Properties predicted by machine learning for materials that may not exist

compound	space group	case	theory	workfunction [eV]
InRuCoNb	F-43m, No. 216	(100) surface plane	ML-DFT-r2SCAN	4.03
Ru₃Fe	P6₃/mmc, No. 194	(0001) surface plane	ML-r2SCAN+rVV10	5.03